Estimates, from a fitted model

Columns: ML-estimated elastic stiffness constant C12 [GPa]; ML-estimated thermal conductivity k [W/(m K)]; ML-estimated volume per atom V₀ [Å³]
WCrPd6 = 160, 19.9, 14.49
MgGe4Se2S3 = 26.6, 1.02, 21.8
cubic Ir0.8Pt0.2 (space group Fm-3m) = 253, 86, 14.26
Co0.93Ir0.07 = 165, 79, 11.42
BaCsF3 = 23.2, 1.55, 23.5
Zn2Si = 47.4, 8.5, 17.36
Bi3Ni7.4Pt0.6 = 104, 11.7, 14.61
Zn2PdSe4 = 27.7, 1.90, 22.6
cubic InFe (space group P2_13) = 70, 8.6, 16.90
MgN = 63, 10.7, 11.30
CCa0.0094Mg0.01Mn0.98O3Zn0.0006 = 95, 3.95, 10.34
Mg0.05Cd0.95 = 38.1, 61, 21.7
Cu3Br = 57, 21.6, 16.99
LuAg3 = 74, 63, 19.15
Sc0.018Al1.99Fe0.162Co0.74Cu0.08O4 = 175, 7.1, 9.56
Hf0.9La0.1O1.909 = 159, 3.37, 11.98
Sn3PdO7 = 140, 8.3, 11.99
Hf2Co = 143, 9.0, 18.01
K23Dy6 = 4.52, 24.5, 65.6
HfNb = 101, 18.3, 20.0
Mo3Sb4.13Te2.87 = 62, 3.14, 23.1
CsY2P4F19 = 10.9, 1.41, 16.74
Zn0.6Be0.4Se = 49.4, 5.9, 20.2
Re3Sb7 = 76, 5.6, 21.9
BaMg4CdGe3 = 21.0, 1.85, 23.6
Cs2Hg2PdBr4Cl4 = 10.5, 0.381, 31.7
cubic Mn0.486Zn1.944Fe0.47Ca0.12Al1.98Si3O12 (space group Ia-3d) = 125, 4.21, 9.71
Ir0.5Re0.5 = 211, 76, 14.21
La1.89Sr0.11CuO4 = 90, 3.13, 13.76
MnSePt2 = 108, 8.7, 16.60
ZrGa12 = 45.4, 24.8, 17.79
LuO2 = 135, 6.8, 12.09